Neural-network predictions for materials that may not exist

Crystal, Functional, Remark, Electron tunneling barrier [eV]
amorphous SmPO4 on GaN, ML-r2SCAN with hybrid band edges, a learned potential made the glass; this method failed a lab check; 4f levels left out, 3.38
a-Ti0.9Al0.1O1.95 deposited on Si3Ge, ML-r2SCAN with hybrid band edges, a learned potential made the glass; this method failed a lab check, 0.33
a-Al0.7Ti0.3ON0.43 deposited on GaN, ML-r2SCAN with hybrid band edges, a learned potential made the glass; this method failed a lab check, 1.10
a-Ho2O3 deposited on Si, ML-r2SCAN with hybrid band edges, a learned potential made the glass; this method failed a lab check; 4f levels left out, 1.48
a-Be0.6Hf0.4O1.4 deposited on InGaAs2, ML-r2SCAN with hybrid band edges, a learned potential made the glass; this method failed a lab check, 3.37
amorphous Ca0.8Nb0.2O1.8N0.2 on GaN, ML-r2SCAN with hybrid band edges, a learned potential made the glass; this method failed a lab check, 1.50
amorphous Si0.6Al0.4O1.8 on In2AsP, ML-r2SCAN with hybrid band edges, a learned potential made the glass; this method failed a lab check, 4.48
a-Ti0.7B0.3O1.85 deposited on In2AsP, ML-r2SCAN with hybrid band edges, a learned potential made the glass; this method failed a lab check, 1.85
a-Si0.6Ga0.4O1.8 deposited on GaP, ML-r2SCAN with hybrid band edges, a learned potential made the glass; this method failed a lab check, 1.50
amorphous Ti0.7Be0.3O1.7 on monolayer MoTe2, ML-r2SCAN with hybrid band edges, a learned potential made the glass; this method failed a lab check, 0.18
amorphous Zr0.7Si0.3O1.71N0.19 on AlGaAs2, ML-r2SCAN with hybrid band edges, a learned potential made the glass; this method failed a lab check, 0.99
amorphous Pb0.6Ti0.4O2 on GaN, ML-r2SCAN with hybrid band edges, a learned potential made the glass; this method failed a lab check, 0.60
a-Zr0.6Nd0.4O1.8 deposited on Ge, ML-r2SCAN with hybrid band edges, a learned potential made the glass; this method failed a lab check; 4f levels left out, 2.48
a-Ga0.8Zr0.2O1.6 deposited on 4H-SiC, ML-r2SCAN with hybrid band edges, a learned potential made the glass; this method failed a lab check, -0.51
a-Ge0.9Nb0.1O2.05 deposited on GaN, ML-r2SCAN with hybrid band edges, a learned potential made the glass; this method failed a lab check, 1.09
a-Ba0.6Ta0.4O1.6 deposited on GaN, ML-r2SCAN with hybrid band edges, a learned potential made the glass; this method failed a lab check, 1.78
a-Hf0.8Nd0.2Se1.16N0.5 deposited on monolayer WSe2, ML-r2SCAN with hybrid band edges, a learned potential made the glass; this method failed a lab check; 4f levels left out, 0.92
a-Hf0.6Nb0.4O2.2 deposited on Si, ML-r2SCAN with hybrid band edges, a learned potential made the glass; this method failed a lab check, 0.57
a-Zn0.9Ga0.1O1.05 deposited on Si3Ge, ML-r2SCAN with hybrid band edges, a learned potential made the glass; this method failed a lab check, -0.66
a-Nb0.6Ge0.4O1.4N0.6 deposited on GaN, ML-r2SCAN with hybrid band edges, a learned potential made the glass; this method failed a lab check, 0.50
a-Nb0.9La0.1O1.75N0.44 deposited on 4H-SiC, ML-r2SCAN with hybrid band edges, a learned potential made the glass; this method failed a lab check, -0.61
amorphous Zr0.6Hf0.4O1.22N0.52 on SiGe, ML-r2SCAN with hybrid band edges, a learned potential made the glass; this method failed a lab check, 1.06
a-Ge0.9Hf0.1O1.22N0.52 deposited on 4H-SiC, ML-r2SCAN with hybrid band edges, a learned potential made the glass; this method failed a lab check, -0.15